Surrogate-model predictions for real and hypothetical materials (not calculations):

When BaPb2 (151) [Cmmm] is calculated with ML-r2SCAN+rVV10, the surface energy is 0.55 J/m^2.
We ran ML-r2SCAN+rVV10 with HSE06 band edges on Gd2Ti2O7(100) grown on Ca3PN(100), fit 3 (remark: 4f levels left out) and found that its valence band offset (Gd2Ti2O7 relative to Ca3PN) is -3.46 eV.
We ran ML-r2SCAN+rVV10 on the Ca(111)–zircon-type ZrSiO4(100) interface (remark: this method failed a lab check) and found that its ideal work of separation is 1.21 J/m^2.
We ran ML-HSE06 + SOC on the In0.5625Al0.4375As–Si0.25Ge0.75 heterointerface (substrate: In0.375Al0.625As(001)) (remark: this method failed a lab check) and found that its conduction band offset (Si0.25Ge0.75 relative to In0.5625Al0.4375As) is -0.19 eV.